Surrogate-model predictions

ML-estimated HSE06 run on hafnon, HfSiO4, P on Si's site next to Sn on Hf's site (remark: shallow levels aren't counted) finished: transition level below conduction band (-1/-3) = 1.14 eV
estimated HSE06 run on β-Si3N4, Nb substituting for Si adjacent to one C atom in place of a host Si atom (remark: shallow levels aren't counted) finished: depth of the -1/-2 level below the CBM = 1.74 eV
ML-HSE06 run on cubic Y2O3 (Ia-3), first-neighbour pair formed by one B atom in place of a host Y atom and Ga on the Y sublattice (remark: shallow levels aren't counted) finished: E_C − ε(+2/+1) = 4.89 eV
ML-predicted HSE06 run on α-Al2O3, nearest-neighbor pair of substitutional niobium on the aluminum sublattice and beryllium at an aluminum site (remark: shallow levels aren't counted) finished: 0/-1 thermodynamic level below the CBM = 2.55 eV
surrogate HSE06 run on baddeleyite (ZrO2), first-neighbour pair formed by the O interstitial and the Sc-on-Zr substitution (remark: shallow levels aren't counted) finished: 0/-1 level below the conduction band minimum = 3.91 eV
estimated HSE06 run on wurtzite GaN, complex of a chromium interstitial and a lithium interstitial (remark: shallow levels aren't counted) finished: energy of the +3/+2 transition below the conduction band bottom = 1.99 eV
ML-estimated HSE06 run on zinc-blende SiGe, O_i defect and Sr at a site normally held by Si side by side, an ordered alloy (remark: shallow levels aren't counted) finished: transition level below conduction band (-1/-2) = 0.23 eV
ML-predicted HSE06 run on zinc-blende GaAs, nearest-neighbor pair of a vacancy on the Ga site and substitutional Se on the As sublattice (remark: shallow levels aren't counted) finished: ε(-1/-2) measured down from the conduction band edge = 0.9 eV
ML-HSE06 run on quartz-type GeO2, 1NN complex of P substituting for O with the Mg-on-Ge substitution (remark: shallow levels aren't counted) finished: depth of the +2/+1 level below the CBM = 2.97 eV
ML-predicted HSE06 run on cubic CeO2, V_O-F_i pair (remark: shallow levels aren't counted) finished: +2/+1 level below the conduction band minimum = 2.95 eV
estimated HSE06 run on wurtzite AlN, Lu at a site normally held by Al as a nearest neighbour of Cl substituting for N (remark: shallow levels aren't counted) finished: transition level below conduction band (+2/+1) = 1.07 eV
surrogate HSE06 run on wurtzite BeO (P63mc), first-neighbour pair formed by interstitial Ni and the Y_Be substitutional defect (remark: shallow levels aren't counted) finished: charge transition level (+3/+2) below the conduction band minimum = 7.35 eV
surrogate HSE06 run on fluorite CaF2, single H interstitial next to one Te atom in place of a host F atom (remark: shallow levels aren't counted) finished: transition level below conduction band (0/-2) = 2.2 eV
ML-estimated HSE06 run on monoclinic Ga2O3, interstitial F atom with an interstitial Li atom as its nearest neighbour (remark: shallow levels aren't counted) finished: +1/0 level below the conduction band minimum = 3.33 eV
ML-predicted HSE06 run on crystalline InGaZnO4, with Ga and Zn ordered in rows, Mg_Ga-Re_Ga pair (remark: shallow levels aren't counted) finished: E_C − ε(+2/+1) = 0.85 eV
ML-estimated HSE06 run on 2H-MoS2 (P63/mmc), complex of Si at a Mo site and a vacancy on the Mo site (remark: shallow levels aren't counted) finished: -2/-3 level below the conduction band minimum = 0.19 eV
estimated HSE06 run on HfZrO4 (Pc), Cd occupying one Zr site directly beside a single P atom replacing Hf, an ordered alloy (remark: shallow levels aren't counted) finished: distance of the -1/-3 level below the conduction band = 1.02 eV
ML-predicted HSE06 run on bixbyite In2O3, nearest-neighbour configuration of Be on the In sublattice and one Na atom in an interstitial position (remark: shallow levels aren't counted) finished: +1/0 transition level relative to the CBM (downward) = 1.83 eV
ML-HSE06 run on 4H-SiC (P63mc), C_Si-Sb_C complex (remark: shallow levels aren't counted) finished: charge transition level (+1/0) below the conduction band minimum = 0.16 eV
ML-HSE06 run on alpha-quartz SiO2 (P3221), 1NN complex of an empty Si lattice site with one Ca atom in place of a host Si atom (remark: shallow levels aren't counted) finished: +2/+1 transition level relative to the CBM (downward) = 7.38 eV
ML-predicted HSE06 run on bixbyite Sc2O3, 1NN complex of a single B atom replacing Sc with one Fe atom in place of a host Sc atom (remark: shallow levels aren't counted) finished: ε(+2/+1) measured down from the conduction band edge = 5.07 eV
ML-HSE06 run on baddeleyite-type HfO2, complex of B on the Hf site and Te at an O site (remark: shallow levels aren't counted) finished: ε(+7/+5) measured down from the conduction band edge = 5 eV
estimated HSE06 run on Si-I, extra H atom between lattice sites and the H_Si substitutional defect side by side (remark: shallow levels aren't counted) finished: transition level below conduction band (-1/-2) = 0.03 eV
ML-HSE06 run on zinc-blende InP (F-43m), complex of C in place of one P atom and substitutional Fe on the In sublattice (remark: shallow levels aren't counted) finished: -1/-2 level below the conduction band minimum = 0.13 eV